Surrogate-model predictions

We ran ML-estimated HSE06 on a complex of In on the Hf site and interstitial Be in monoclinic HfO2 and found that its energy gain upon In_Hf(0) + Be_i(+2) → In_Hf–Be_i(+2) is 0.34 eV.
When F substituting for N as a nearest neighbour of Y on the Ga sublattice in wurtzite GaN is calculated with ML-HSE06, the binding energy (positive if they attract) (between neutral defects) is 0.8 eV.
When Hf on Zn's site next to interstitial vanadium (V, which isn't a vacancy) in zinc-blende ZnS (F-43m) is calculated with ML-HSE06 hybrid DFT, the E_bind (Hf_Zn⁺² + vanadium_i⁺² → (Hf_Zn–vanadium_i)⁺⁴, positive = bound) is -1.37 eV.
When the Li_In-Zn_In pair in ZB InP is calculated with ML-estimated HSE06, the binding energy evaluated at the conduction band's bottom is -0.59 eV.
When the nearest-neighbour configuration of an empty N lattice site and substitutional Sc on the B site in bulk hexagonal BN is calculated with ML-HSE06, the binding energy (positive if they attract) (between neutral defects) is 3.5 eV.
We ran ML-predicted HSE06 on La on Sn's site next to interstitial Be in rutile SnO2 and found that its binding energy at E_F = the conduction band's bottom is 1.24 eV.
When a nearest-neighbor pair of an extra, interstitial F atom and substitutional Ga on the Ge sublattice in rutile GeO2 is calculated with estimated HSE06, the reaction energy gain for Ga_Ge(-1) + F_i(+1) → Ga_Ge–F_i(0) is 0.75 eV.
When S in place of one Si atom beside O on the C site in 3C-SiC (F-43m) is calculated with surrogate HSE06, the pair binding energy (O_C(+1) + S_Si(+1) → O_C–S_Si(+2)) is 2.1 eV.
We ran ML-predicted HSE06 on Mn in place of one Si atom next to P on the Ge site in zinc-blende SiGe (F-43m) (an ordered alloy) and found that its binding energy (positive if they attract) (Mn_Si(0) + P_Ge(+1) → Mn_Si–P_Ge(+1)) is 0.42 eV.
When the S_O-Zn_Al pair in alpha-Al2O3 (R-3c) is calculated with estimated HSE06, the charge-neutral pair binding energy is 1.69 eV.
We ran estimated HSE06 on substitutional Li on the Si site paired with H at an interstitial site at nearest-neighbour distance in ZrSiO4 (I41/amd) and found that its complex binding energy for total charge +1 is 1.35 eV.
We ran surrogate HSE06 on a complex of the Si-on-W substitution and substitutional Ta on the W site at nearest-neighbour separation in 2H-WSe2 and found that its binding energy (attraction positive) for Si_W(0) + Ta_W(-1) → Si_W–Ta_W(-1) is 0.02 eV.
When substitutional As on the Hf sublattice paired with a F interstitial in Hf0.5Zr0.5O2 in hafnia's polar orthorhombic form, with Hf and Zr in alternate (001) planes is calculated with surrogate HSE06, the binding energy (positive if they attract) (As_Hf(+1) + F_i(-1) → As_Hf–F_i(0)) is 0.57 eV.
When scandium replacing a copper atom paired with interstitial copper in Cu2O (Pn-3m) is calculated with estimated HSE06, the binding energy of the +2 complex is 0.15 eV.
When a nearest-neighbor pair of interstitial copper and an In_Ge substitution in diamond-cubic Ge (Fd-3m) is calculated with surrogate HSE06, the binding energy with the Fermi level at the conduction band's bottom is 0.37 eV.
When a complex of Y substituting for Ga and the S-on-O substitution at nearest-neighbour separation in β-Ga2O3 is calculated with estimated HSE06, the binding energy (positive if they attract) (S_O(0) + Y_Ga(0) → S_O–Y_Ga(0)) is -0.36 eV.
We ran ML-predicted HSE06 on an interstitial vanadium atom neighboring substitutional Sn on the La site in hexagonal lanthanum sesquioxide (P3̄m1) and found that its binding energy (neutral pair from neutral constituents, energy cost of separating the pair) is 2.23 eV.
We ran ML-HSE06 on the first-neighbour pair formed by a single Co interstitial and the Si_i defect in diamond cubic Si (Fd-3m) and found that its binding energy (Fermi level at the conduction band's bottom) is 1.71 eV.
We ran ML-HSE06 on the Ba_Mg substitutional defect next to substitutional Y on the Mg site in rock-salt MgO and found that its binding energy of the +1 complex is 0.02 eV.
We ran ML-HSE06 on the 1NN complex of one O atom in an interstitial position with a single Na interstitial in zinc-blende GaAs and found that its binding energy for E_F pinned at the conduction band's bottom is 0.26 eV.
When the Ca_Mo substitutional defect and Be at an interstitial site side by side in 2H-MoS2 (P63/mmc) is calculated with estimated HSE06, the binding energy (positive if they attract) (Ca_Mo(-2) + Be_i(+2) → Ca_Mo–Be_i(0)) is 2.15 eV.
We ran surrogate HSE06 on a complex of a Ca_In substitution and a Fe_In substitution in bixbyite In2O3 and found that its association energy for Ca_In(+1) + Fe_In(+1) → Ca_In–Fe_In(+2) is 0.28 eV.
We ran surrogate HSE06 on a vacancy of N next to a vacancy of Si in β-Si3N4 (P63/m) and found that its charge-conserving binding energy for v_N(+1) + v_Si(0) + h⁺ → v_N–v_Si(+2) is 3.88 eV.
When the W_Al-V_N pair in wurtzite AlN is calculated with ML-HSE06, the binding energy (attraction positive) for W_Al(+2) + v_N(+1) → W_Al–v_N(+3) is -0.39 eV.